Wherever a method is named below, the value is a machine-learned estimate of what it would give, not a calculation or measurement. Some random noise has been added.

Here the separation energy per unit area (after relaxation, impurity kept on the side that minimizes the energy) for the Ag(111)/TeO2(101) (paratellurite structure) interface after the addition of Cl at 10.4 atoms per nm² (remark: not checked against measurements) is given by estimated r2SCAN as about 0.12 J/m2.
Density functional theory with estimated HSE06 puts the neutral-state binding energy for N at a site normally held by Ge immediately neighbouring a single In atom replacing Ge in Ge (Fd-3m) at 1.53 eV.
Note on the Hf interstitial at the buried interface of Au-covered Ge(111) (remark: an idealized interface): segregation energy (minimum dopant energy over interface sites minus its energy within the semiconductor) with estimated r2SCAN is -2.5 eV.
For LaGaO3(100) (orthorhombic perovskite structure) covered first with 1/2 ML of B and then with Cu(111) (remark: not checked against measurements), the film-substrate work of separation (including relaxation, with the impurity remaining on the surface where it is more stable) expected from estimated r2SCAN is 1.5 J/m².
Estimated r2SCAN+rVV10 predicts the interfacial work of separation for Cu(001) bonded to FeSi-type CoSi(110) with an amount of F equivalent to 2/3 ML in between (remark: this method has passed no lab check, and failed one on pairs that react) to be 0.5 J/m2.
With exchange and correlation described by estimated HSE06, the pair stabilization energy (energy saved by combining two neutral defects into a neutral complex) for the N_Ge substitutional defect in the first coordination shell of S occupying one Si site in SiGe, ordered as zinc blende (the real alloy is random) is about 2.8 eV.
In this work, the interstitial binding energy (relative to the existing neutral cluster and a distant neutral interstitial, positive if bound) for the complex formed when a single Ru interstitial joins the vacancy-dopant cluster S2V in silicon at the estimated HSE06 level is 2.4 eV.
